Machine-learning estimates for real and hypothetical materials (not simulated directly)

## HfNi2Ga/GaN (10-10)
ML-r2SCAN results
interface energy per unit area: 0.73 J/m2